Estimates for ideal, clean interfaces

Q: What does ML-predicted r2SCAN+rVV10 give for barium hexafluorotitanate (011̄2) with a ditantalum nitride (101̄0) overlayer (remark: this method failed a lab check: work of separation)?
A: The interface separation energy is 1.2 J/m2.

Task: estimate the ML-predicted r2SCAN+rVV10 result for yttrium tantalate (001) with a gadolinium scandate (110) overlayer.
Answer: interface separation energy 2.2 J/m2